ML-DD-RSH-CAM gives an O_i center in MgRh2O4 (Fd-3m, cubic) (remark: further charges may be stable) an ε(−/0) − Ev of 2.95 eV.
ML-r2SCAN gives La12Ga3Fe4Au (Pm-3m) an estimated Eg of 0.00 eV.